# Properties predicted by machine learning (not calculations)

VCuPd2O3F5 in P-1, No. 2, 300 K | ML-DFT (r2SCAN) | κ_lat without phonon-isotope scattering 5.9 W/mK
SnPO4 in C2, No. 5 | ML-DFT (r2SCAN) | Tr(κ_L)/3 of the isotopically pure material at 300 K (BTE, r2SCAN functional) 1.48 W/mK
AgGe2GaS4 in I-42m, No. 121, 300 K | ML-DFT (r2SCAN) | κ_lat without phonon-isotope scattering 1.69 W/mK
C26H28CdN4O8 in P-1 | ML-DFT (r2SCAN) | Tr(κ_L)/3 of the isotopically pure material at 300 K (BTE, r2SCAN functional) 1.44 W/mK
ordered Ga0.5In0.5Sb in P-4m2, No. 115, temperature: 300 | ML-r2SCAN+rVV10 | Tr(κ_L)/3 of the isotopically pure material at 300 K (BTE, r2SCAN functional) 15.5 W/mK
SrCa3Mg8Se12 in P-1, No. 2, 300 K | ML-DFT (r2SCAN) | κ_lat without phonon-isotope scattering 2.35 W/mK
WOS in P2_13, No. 198 | ML-r2SCAN+rVV10 | Tr(κ_L)/3 of the isotopically pure material at 300 K (BTE, r2SCAN functional) 20.7 W/mK
La2TiVS6 in P21/c | ML-r2SCAN+rVV10 | Tr(κ_L)/3 of the isotopically pure material at 300 K (BTE, r2SCAN functional) 2.49 W/mK
Hf2Sn4Se3S6 in C2, No. 5, temperature: 300 | ML-r2SCAN+rVV10 | Tr(κ_L)/3 of the isotopically pure material at 300 K (BTE, r2SCAN functional) 1.03 W/mK
ZnSnP2 in P-4m2, No. 115, temperature: 300 | ML-DFT (r2SCAN) | Tr(κ_L)/3 of the isotopically pure material at 300 K (BTE, r2SCAN functional) 60 W/mK
Zn4TiN4 in Cmc21, at 300 K | ML-DFT (r2SCAN) | κ_lat without phonon-isotope scattering 7.6 W/mK
Al2SiO5 in I4_1/amd, No. 141 | ML-DFT (r2SCAN) | Tr(κ_L)/3 of the isotopically pure material at 300 K (BTE, r2SCAN functional) 18.8 W/mK
Cs4PtP2 in R-3m, No. 166, 300 K | ML-DFT (r2SCAN) | κ_lat without phonon-isotope scattering 0.63 W/mK
Sr3KSbO6 in R-3c, No. 167, 300 K | ML-DFT (r2SCAN) | κ_lat without phonon-isotope scattering 4.0 W/mK
AsO2F in Cm, at 300 K | ML-DFT (r2SCAN) | κ_lat without phonon-isotope scattering 10.9 W/mK
RaCa2Al6O12 in P-6, No. 174, 300 K | ML-DFT (r2SCAN) | κ_lat without phonon-isotope scattering 7.7 W/mK
La6Y4Mg5Mn5Se25 in Cmc2_1, No. 36, 300 K | ML-DFT (r2SCAN) | κ_lat without phonon-isotope scattering 1.03 W/mK
Li6CaAg6HgI8Br8 in P2_1/c, No. 14 | ML-r2SCAN+rVV10 | Tr(κ_L)/3 of the isotopically pure material at 300 K (BTE, r2SCAN functional) 0.301 W/mK
Ba2Ti4CuPdPt2O14 in Cmmm, at 300 K | ML-r2SCAN+U | κ_lat without phonon-isotope scattering 5.6 W/mK
BF3 in R-3c, No. 167 | ML-DFT (r2SCAN) | Tr(κ_L)/3 of the isotopically pure material at 300 K (BTE, r2SCAN functional) 2.77 W/mK
ZnAl2SnO6 in R3 | ML-DFT (r2SCAN) | Tr(κ_L)/3 of the isotopically pure material at 300 K (BTE, r2SCAN functional) 9.7 W/mK
Cu2InGaS4 in I-42m, No. 121, 300 K | ML-DFT (r2SCAN) | κ_lat without phonon-isotope scattering 8.8 W/mK
Y2ScInSe6 in R3, at 300 K | ML-r2SCAN+rVV10 | κ_lat without phonon-isotope scattering 1.71 W/mK
huntite-type GdGa3(BO3)4, 300 K | ML-DFT (r2SCAN) | κ_lat without phonon-isotope scattering 5.2 W/mK
Hg2Mg2TeSe3 in C2 | ML-r2SCAN+rVV10 | Tr(κ_L)/3 of the isotopically pure material at 300 K (BTE, r2SCAN functional) 0.68 W/mK
Sr5Al2P6 in Pnma, No. 62, 300 K | ML-r2SCAN+rVV10 | κ_lat without phonon-isotope scattering 3.3 W/mK
KNaGdTaO5 in P4/nmm, at 300 K | ML-DFT (r2SCAN) | κ_lat without phonon-isotope scattering 2.58 W/mK
K2SnO3 in Pnma, No. 62, 300 K | ML-DFT (r2SCAN) | κ_lat without phonon-isotope scattering 1.54 W/mK
Mn14Zn21CrO36 in I4/mmm, No. 139, 300 K | ML-DFT (r2SCAN) | κ_lat without phonon-isotope scattering 7.8 W/mK
BaSrMgTeO6 in P4/nmm, No. 129 | ML-DFT (r2SCAN) | Tr(κ_L)/3 of the isotopically pure material at 300 K (BTE, r2SCAN functional) 4.2 W/mK
Cu2CdSiTe3Se in Cm, No. 8, 300 K | ML-r2SCAN+rVV10 | κ_lat without phonon-isotope scattering 3.9 W/mK
RaCdO2 in Pnma, No. 62 | ML-DFT (r2SCAN) | Tr(κ_L)/3 of the isotopically pure material at 300 K (BTE, r2SCAN functional) 3.05 W/mK